Estimates from a network trained on simulations for possibly hypothetical materials:

## amorphous Al51Si43Ti6 oxide
ML-DFT-HSE06 results
remark: a learned potential made the glass
predicted gap with tail states: 4.63 eV